Properties predicted by machine learning for materials that may not exist (not calculations):

## Ir3Ga2S2 in R-3m
ML-r2SCAN+rVV10 results
estimated band gap: 0.00 eV

## GaP0.625As0.375/AlSb0.1875As0.8125 heterostructure, coherently strained to (001)-oriented GaAs
ML-HSE06 + SOC results
remark: this method failed a lab check
hole barrier from the first layer into the second: 0.01 eV

## ordered Zn0.75Cd0.25S in I-42m
ML-HSE06 results
estimated band gap: 2.95 eV

## stack with a mixed oxide of sodium (75%) and magnesium (25%) between amorphous SiO2 and amorphous HfO2
ML-r²SCAN results
remark: a learned potential made the glass; this method failed a lab check; the HfO2 is largely crystalline
threshold shift: -1.325 V

## TaN(11-20) [P-6m2] on top of rhombohedral AgInO2(11-20)
ML-r2SCAN+rVV10 results
remark: this method failed a lab check
work of separation: 3.35 J/m²

## ZnS0.375Se0.3125Te0.3125/In0.5Al0.5As0.4375Sb0.5625 heterostructure, coherently strained to (001)-oriented Al0.1875Ga0.8125Sb
ML-HSE06 + SOC results
remark: this method failed a lab check
electron barrier from the first layer into the second: 0.22 eV

## amorphous Hf52Sn20Al19La9 oxide
ML-r2SCAN with HSE06's shift results
remark: a learned potential made the glass; this method failed a lab check
estimated Tauc gap: 4.71 eV

## amorphous Ge23Te73Se4
ML-r²SCAN results
remark: a learned potential made the glass
static dielectric constant: 26.8

## Zn4SnPdRuPt in Pmmm
ML-r²SCAN results
estimated band gap: 0.00 eV

## cubic CaS(100) deposited on hexagonal CdSe(10-10)
ML-r2SCAN+rVV10 with HSE06 band edges results
valence offset (film less substrate): -0.51 eV

## Sr3ZrV2O9 in C2
ML-r2SCAN+U and HSE06 results
static permittivity: 62.2

## Pd6Cu5Bi (104) in P4/mmm
ML-r²SCAN results
work function: 4.74 eV

## SrRh in Cmcm, neutral rhodium vacancy (V_Rh), Rh-rich
ML-r²SCAN results
defect formation energy: 0.69 eV

## Rb4CaPu3O12 in Cc
ML-r2SCAN+U results
estimated band gap: 1.08 eV

## ordered Mg0.5Cd2.5P2 in P2/m
ML-r²SCAN results
estimated band gap: 0.49 eV

## amorphous Si52Mg27Y21 oxide
an ML model of a learned potential results
density: 3.16 g/cm³

## Ir alloyed with Al (T = 650 K)
ML-r²SCAN results
free energy of segregation to grain boundaries: -0.24 eV

## Ti–As–Se glass (10 at.% Ti, 17 at.% As and 73 at.% Se)
ML-r2SCAN with HSE06's shift results
remark: a learned potential made the glass; this method failed a lab check
estimated Tauc gap: 1.46 eV

## Ni4B3 on c-BN(001)
ML-r2SCAN with HSE06 band edges results
remark: this method failed a lab check
electron barrier: 3.11 eV

## AlNi4 in P-62m
ML-r2SCAN, quasi-harmonic to first order results
mean linear thermal expansion at 300 K by r2SCAN: 11.5 10⁻⁶/K

## Au(001) on LiF(001) (rock salt structure)
ML-r2SCAN+rVV10 with HSE06 band edges results
electron barrier: 6.55 eV

## Ba4CaSi2N6 (010) in Fddd, from the bulk band edges
ML-HSE06 results
ionization energy: 2.13 eV

## ordered NdBr0.5Cl0.5O in P21/c, T = 300 K
ML-r2SCAN+rVV10 results
isotopically pure lattice thermal conductivity: 3.3 W/(m K)

## Tl2BiHoTe4 in P2/m
ML-r2SCAN+rVV10 results
remark: 4f levels left out
estimated band gap: 0.63 eV